Properties predicted by machine learning for materials that may not exist

* a-Y0.9Ga0.1O1.5/SiGe gate stack: ML-r2SCAN with hybrid band edges (remark: a learned potential made the glass; this method failed a lab check) electron injection barrier 1.86 eV
* K3Cu2RhF9 [P-3m1]: ML-DFT (r2SCAN) formation energy from the elements -2.29 eV atom⁻¹
* Rb2NaZn6Au3 [R3m], Rb and Au on each other's sites, charge: 0: ML-DFT (r2SCAN) antisite pair formation energy (nearby sites) 1.98 eV
* Sr5Al2Bi [I4/mcm]: ML-DFT (r2SCAN) plasma frequency 1.54 eV
* a-(Hf0.65Si0.35)O2: ML-r2SCAN+rVV10 (remark: a learned potential made the glass) formation energy relative to the pure elements -3.43 eV atom⁻¹
* Hf3Se2 bilayer: ML-r2SCAN+rVV10 (remark: this method failed a lab check) work of separation W_sep 0.502 J m⁻²
* amorphous Sc1O0.91N0.39 on InGaAs2: ML-r2SCAN with hybrid band edges (remark: a learned potential made the glass; this method failed a lab check) electron injection barrier 2.13 eV
* Cu2HgSiTe4(110) on top of LaTaO4(100): ML-r2SCAN+rVV10 with HSE06 band edges valence-band offset (Cu2HgSiTe4 minus LaTaO4) 2.96 eV